Task: estimate the ML-r2SCAN result for CaLaGa3 in Cmcm.
Answer: shear modulus 39.6 GPa

Q: What does ML-r2SCAN give for ordered Cs2.5Li0.5As in P63/mmc (300 K)?
A: The isotopically pure lattice thermal conductivity is 0.46 W/(m K).

Task: estimate the ML-r2SCAN result for NbInPd3Pt intermetallic in Pmmn (remark: without LO-TO splitting).
Answer: top optical phonon 210 cm-1

Q: What does ML-r2SCAN+rVV10 with HSE06 band edges give for single-layer Bi2Se3/TiS2 (remark: this method failed a lab check)?
A: The electron barrier is 0.35 eV.

Q: What does ML-r2SCAN give for Ti4InCu intermetallic in P4/mmm?
A: The energy of formation is -0.16 eV/atom.

Task: estimate the ML-r2SCAN+rVV10 result for glassy Hf–Al–Y–O (29.9 at.% Hf, 2.4 at.% Al, 1.7 at.% Y and 66 at.% O) (remark: a learned potential made the glass).
Answer: density 8.99 g/cm³

Task: estimate the ML-r2SCAN result for BaCaB2O5 in P21/c.
Answer: electronic permittivity by r2SCAN 2.92

Task: estimate the ML-r2SCAN+rVV10 with HSE06 band edges result for single-layer MoS2/Re(10-10) (remark: this method failed a lab check).
Answer: electron barrier 0.74 eV

Q: What does ML-r2SCAN give for KZn7Pd7NbF48 in P1?
A: The bulk modulus is 31.8 GPa.

Q: What does ML-r2SCAN+rVV10 with HSE06 band edges give for the rhombohedral CuAlO2(01-12)/monoclinic BiVO4(010) heterojunction?
A: The valence offset (film less substrate) is 1.68 eV.

Task: estimate the ML-r2SCAN+U result for bismuth iron oxide (Bi3Fe5O12) in Ia-3d.
Answer: bulk modulus 136 GPa

Q: What does an ML model of a dielectric-dependent hybrid + SOC give for the junction between NaSbO3 and LaAlxIn1−xO3 (x = 0.5), (001) orientation, at the in-plane lattice constant of La0.5Y0.5AlO3 (remark: this method failed a lab check)?
A: The electron barrier from the first layer into the second is 3.32 eV.

Task: estimate the ML-r2SCAN result for lutetium cobalt tungsten oxide (LuCoWO6) in P312.
Answer: mean electron mass 2.16 m_e

Q: What does ML-HSE06 + SOC give for the junction between AlxGa1−xSb (x = 0.75) and Al0.5625Ga0.4375As0.375Sb0.625, (001) orientation, at the in-plane lattice constant of InP (remark: this method failed a lab check)?
A: The electron barrier from the first layer into the second is 0.16 eV.

Task: estimate the ML-r2SCAN result for pseudo-hollandite RbCr5Se8.
Answer: estimated band gap 0.56 eV

Q: What does ML-HSE06 give for calcium palladium silver sulfide (CaPdAgS) in F-43m?
A: The estimated band gap is 0.00 eV.